{"formula": "Ca2(HF)2(HF2)2(PF6)F", "sg": "P4122", "xc": "ML-r2SCAN", "conduction-band effective mass [m₀]": 0.67}
{"formula": "triclinic Ni2FeWO6", "sg": "P1, no. 1", "xc": "ML-r²SCAN+U", "conduction-band effective mass [m₀]": 4.1}
{"formula": "triclinic CuPPtC5N7", "sg": "P1, no. 1", "xc": "ML-HSE06 with spin-orbit coupling where it matters, over all directions", "conduction-band effective mass [m₀]": 8.2}
{"formula": "orthorhombic HfW2O5", "sg": "Cmcm, no. 63", "xc": "ML-r2SCAN", "conduction-band effective mass [m₀]": 1.04}
{"formula": "La2MgNbO8", "sg": "C2/c", "xc": "ML-r²SCAN+U", "conduction-band effective mass [m₀]": 6.6}
{"formula": "MgSn3Mo3Se9", "sg": "C2/c", "xc": "ML-r²SCAN+rVV10", "conduction-band effective mass [m₀]": 0.90}
{"formula": "monoclinic Ac3Ta3ZnO13", "sg": "P2/c, no. 13", "xc": "ML-r2SCAN", "conduction-band effective mass [m₀]": 2.29}
{"formula": "C13H10F3N3O2", "sg": "P-1", "xc": "ML-r²SCAN+rVV10", "conduction-band effective mass [m₀]": 7.5}
{"formula": "ScCl5", "sg": "P2/m", "xc": "ML-r²SCAN+rVV10", "conduction-band effective mass [m₀]": 1.58}
{"formula": "orthorhombic CsLa2CoO5", "sg": "Immm, no. 71", "xc": "ML-r²SCAN+U", "conduction-band effective mass [m₀]": 7.1}
{"formula": "rhombohedral YMg2Cr3Te8", "sg": "R-3m, no. 166", "xc": "ML-r2SCAN", "conduction-band effective mass [m₀]": 0.88}
{"formula": "triclinic C18H16FN", "sg": "P-1, no. 2", "xc": "ML-r²SCAN+rVV10", "conduction-band effective mass [m₀]": 6.3}
{"formula": "orthorhombic Rb2ZrGe4O11", "sg": "Pmn21, no. 31", "xc": "ML-r2SCAN", "conduction-band effective mass [m₀]": 0.49}
{"formula": "Bi3AsO7", "sg": "P-1", "xc": "ML-r2SCAN", "conduction-band effective mass [m₀]": 0.78}
{"formula": "Ca2P2O7·H2O", "sg": "P21/c", "xc": "ML-r2SCAN", "conduction-band effective mass [m₀]": 0.53}
{"formula": "trigonal RbLiPaBr6", "sg": "P-31c, no. 163", "xc": "ML-r²SCAN+rVV10", "conduction-band effective mass [m₀]": 40}
{"formula": "orthorhombic C7H6CuN5", "sg": "Pmmn, no. 59", "xc": "ML-r²SCAN+rVV10", "conduction-band effective mass [m₀]": 3.6}
{"formula": "trigonal Cd3PWI2Cl7", "sg": "P-3m1, no. 164", "xc": "ML-HSE06 with spin-orbit coupling where it matters", "conduction-band effective mass [m₀]": 1.07}
{"formula": "monoclinic Tl2CO3·10H2O", "sg": "Cc, no. 9", "xc": "ML-r²SCAN+rVV10", "conduction-band effective mass [m₀]": 0.88}
{"formula": "triclinic LaCrCaO4(O2)", "sg": "P1, no. 1", "xc": "ML-r²SCAN+U", "conduction-band effective mass [m₀]": 12.5}
{"formula": "triclinic C15H12FN3O2", "sg": "P-1, no. 2", "xc": "ML-r²SCAN+rVV10", "conduction-band effective mass [m₀]": 7.4}
{"formula": "trigonal CoOsAsO6", "sg": "P-31c, no. 163", "xc": "ML-r²SCAN+U", "conduction-band effective mass [m₀]": 1.65}
{"formula": "monoclinic LiB2N2H11", "sg": "P21/c, no. 14", "xc": "ML-r²SCAN+rVV10", "conduction-band effective mass [m₀]": 1.47}
{"formula": "tetragonal CsBa2Nb3O10", "sg": "P4/mmm, no. 123", "xc": "ML-r2SCAN", "conduction-band effective mass [m₀]": 0.44}
{"formula": "monoclinic C16H16FZrO3", "sg": "P21, no. 4", "xc": "ML-r²SCAN+rVV10", "conduction-band effective mass [m₀]": 11.1}
{"formula": "orthorhombic LiCuGaO3", "sg": "Cmc21, no. 36", "xc": "ML-r2SCAN", "conduction-band effective mass [m₀]": 5.8}
{"formula": "triclinic CaTiSi2O7", "sg": "P-1, no. 2", "xc": "ML-r2SCAN", "conduction-band effective mass [m₀]": 13.2}
{"formula": "orthorhombic BaHg2GeP4", "sg": "Pnma, no. 62", "xc": "ML-r²SCAN+rVV10", "conduction-band effective mass [m₀]": 0.39}
{"formula": "LiMnAsO4", "sg": "Pnma", "xc": "ML-r²SCAN+U", "conduction-band effective mass [m₀]": 0.47}
{"formula": "ZnMnO(PO4)", "sg": "C2/c", "xc": "ML-r²SCAN+U", "conduction-band effective mass [m₀]": 1.63}
{"formula": "trigonal Li2CeP2", "sg": "P-3m1, no. 164", "xc": "ML-HSE06 with spin-orbit coupling where it matters, over all directions", "conduction-band effective mass [m₀]": 16.5}
{"formula": "trigonal LaPdWO6", "sg": "P-31c, no. 163", "xc": "ML-r2SCAN", "conduction-band effective mass [m₀]": 3.9}